Crystal & Symmetry & Method & Debye temperature [K] \\
\hline
Ti4SiRb2S & No. 187 & ML-DFT (r2SCAN) & 278 \\
Pr2Ni2Hg & No. 127 & ML-DFT (r2SCAN) & 204 \\
Ba7TiO4(BO3)3Br & P63mc & ML-DFT (r2SCAN) & 310 \\
neodymium sesquiselenide & No. 62 & ML-DFT (r2SCAN) & 256 \\
CaCd2GaPdAu2 & No. 147 & ML-DFT (r2SCAN) & 182 \\
La5Pd4AuAl15 & I4mm & ML-DFT (r2SCAN) & 349 \\
K3CaHo2AuO3 & Imma & ML-r2SCAN+rVV10 & 211 \\
Y15Al7B7AtC8 & No. 123 & ML-DFT (r2SCAN) & 501 \\
Sr6In2O & No. 225 & ML-DFT (r2SCAN) & 184 \\
Mn2Ga12Fe3Ge10 & No. 6 & ML-DFT (r2SCAN) & 357 \\
Ca13Co2 & No. 2 & ML-DFT (r2SCAN) & 229 \\
Nb5CrMn4 & No. 123 & ML-DFT (r2SCAN) & 459 \\